P4/nmm CaHCl(001) on P63mc AlN(0001)A, fit 3 was studied in ML-r2SCAN+rVV10, where its interface dipole potential step ΔV equals 0.55 eV.

trigonal HfTe₂(0001) on a monoclinic Te₂O₅(100) substrate was studied in ML-r2SCAN+rVV10, where its interface dipole potential step ΔV equals -1.33 eV.

Pm-3m Ca3BiN(110) on P63mc AlN(11-20), fit 2 was studied in ML-r2SCAN+rVV10, where its interface dipole potential step ΔV equals -1.40 eV.

Within ML-r2SCAN+rVV10, trigonal CaCd₂P₂(101̄1) on a monoclinic Te₂O₅(001) substrate is found to have an interface dipole potential step ΔV of -1.41 eV.

Within ML-r2SCAN+rVV10, face-centered cubic Ag(100) on a cubic BeSe(110) substrate is found to have an interface dipole potential step ΔV of -0.15 eV.

Within ML-r2SCAN+rVV10, Pnma GeS(100) on P41212 SiO2(101) is found to have an interface dipole potential step ΔV of -2.44 eV.

cubic Na₂S(111) on a hexagonal MoS₂(0001) substrate was studied in ML-r2SCAN+rVV10, where its interface dipole potential step ΔV equals -0.77 eV.

Within ML-r2SCAN+rVV10, 413 MAX phase AlTi₄N₃(0001) on a tetragonal AgInS₂(101) substrate is found to have an interface dipole potential step ΔV of -0.18 eV.

cubic MgS(100) on a cubic CaS(100) substrate was studied in ML-r2SCAN+rVV10, where its interface dipole potential step ΔV equals 0.46 eV.

Within ML-r2SCAN+rVV10, Pca21 Bi2MoO6(100) on Fm-3m NaBr(100), fit 2 is found to have an interface dipole potential step ΔV of 0.52 eV.

Within ML-r2SCAN+rVV10, defect chalcopyrite ZnAl₂Se₄(100) on a hexagonal ZnO(101̄0) substrate is found to have an interface dipole potential step ΔV of -0.14 eV.

Within ML-r2SCAN+rVV10, NaCl-type TbAs(100) on a cubic RuSe₂(100) substrate is found to have an interface dipole potential step ΔV of -0.64 eV.